Estimates for ideal, clean interfaces

1. film of In(001) on Ag2BaGeS4(100): surrogate r2SCAN+rVV10 (remark: this method failed a lab check: work of separation) W_sep 0.5 J m⁻²
2. film of CuAu(110) on LaH2(111): surrogate r2SCAN+rVV10 W_sep 2.3 J m⁻²